Task: estimate the ML model of a dielectric-dependent hybrid + SOC result for the PbHfO3–PbTiO3 heterointerface, strained to SrTiO3 (001) (remark: this method failed a lab check).
Answer: electron barrier from the first layer into the second -0.5 eV

Task: estimate the ML model of a dielectric-dependent hybrid + SOC result for β-Al1.25In0.25Ga0.5O3/β-Al1.5In0.5O3 on β-Ga2O3(010) (remark: this method failed a lab check).
Answer: electron barrier from the first layer into the second 0.1 eV

Task: estimate the ML model of a dielectric-dependent hybrid + SOC result for the β-Al0.5Ga1.5O3–β-Al1.25Ga0.75O3 heterointerface, strained to β-Al0.75In0.25GaO3 (001) (remark: this method failed a lab check).
Answer: electron barrier from the first layer into the second 0.7 eV

Q: What does an ML model of a dielectric-dependent hybrid + SOC give for the BaZrO3–BiGa0.5Lu0.5O3 heterointerface, strained to KTaO3 (001) (remark: this method failed a lab check)?
A: The electron barrier from the first layer into the second is -0.4 eV.

Q: What does an ML model of a dielectric-dependent hybrid + SOC give for the β-AlGaO3–β-Al0.25In0.5Ga1.25O3 heterointerface, strained to β-Al0.25In0.5Ga1.25O3 (001) (remark: this method failed a lab check)?
A: The electron barrier from the first layer into the second is -0.9 eV.

Task: estimate the ML model of a dielectric-dependent hybrid + SOC result for CaZr0.25Hf0.75O3/KTa0.25Nb0.75O3 on YSc0.25In0.75O3(001) (remark: this method failed a lab check).
Answer: electron barrier from the first layer into the second -3.0 eV

Q: What does an ML model of a dielectric-dependent hybrid + SOC give for the β-Al0.25In0.25Ga1.5O3–β-In0.25Ga1.75O3 heterointerface, strained to β-Al0.75Ga1.25O3 (010) (remark: this method failed a lab check)?
A: The electron barrier from the first layer into the second is -0.2 eV.

Task: estimate the ML model of a dielectric-dependent hybrid + SOC result for the β-Al0.75Ga1.25O3–β-Al1.25Ga0.75O3 heterointerface, strained to β-Al0.75In0.5Ga0.75O3 (010) (remark: this method failed a lab check).
Answer: electron barrier from the first layer into the second 0.5 eV

Task: estimate the ML model of a dielectric-dependent hybrid + SOC result for the NaTa0.5Sb0.5O3–KNbO3 heterointerface, strained to Ba0.5Sr0.5TiO3 (001) (remark: this method failed a lab check).
Answer: electron barrier from the first layer into the second -1.6 eV

Q: What does an ML model of a dielectric-dependent hybrid + SOC give for BaHf0.75Ti0.25O3/LaY0.25Sc0.75O3 on BaSn0.25Ti0.75O3(001) (remark: this method failed a lab check)?
A: The electron barrier from the first layer into the second is 2.1 eV.

Task: estimate the ML model of a dielectric-dependent hybrid + SOC result for the LaSc0.25In0.75O3–SrHf0.75Sn0.25O3 heterointerface, strained to SrSnO3 (001) (remark: this method failed a lab check).
Answer: electron barrier from the first layer into the second 0.5 eV

Task: estimate the ML model of a dielectric-dependent hybrid + SOC result for the β-Al0.25Ga1.75O3–β-Al1.25In0.25Ga0.5O3 heterointerface, strained to β-Al0.75In0.5Ga0.75O3 (010) (remark: this method failed a lab check).
Answer: electron barrier from the first layer into the second 0.5 eV